Estimates, from a fitted model

ML-estimated mean atomic volume [Å³]:
TmOSb 19.91
tetragonal Ca0.05Ba0.95Cu2As2 (space group I4/mmm) 20.6
Cd3S2Cl2 23.8
La2NiZnO6 11.71
orthorhombic Li5YO4 (space group Pmmn) 10.05
La(HF)(BF4)2F 12.65
tetragonal Cu4Pt8Sc (space group I4/mmm) 14.36
Cs0.95K0.05WF6 18.53
Mn5Co6O16 9.75
SrCr2PdO5 11.55
CaB2 12.72
Mn2.87Ni0.13In 15.61
Ba3Al2H12O12 10.42
Tm4Si2Te3Se7 26.1
H10C9Se2O2 11.14
GdHO2 11.40
monoclinic PbS2O5 (space group P21/c) 14.67
Li4MnH3C2 9.67
Pb3OF3Br 20.4
BaInF5 14.64
Eu2NiTe2Se2O14 13.83
Sn0.96Pb0.04Cl2 26.6
BaCa2AlO4F 13.74
V2BiClO9 14.33